# Properties predicted by machine learning for real and hypothetical materials (not calculations)

| crystal | functional | Gibbs free energy of grain boundary segregation [eV] |
|---|---|---|
| Pt with S in solid solution (500 K) | ML-r²SCAN | -1.25 |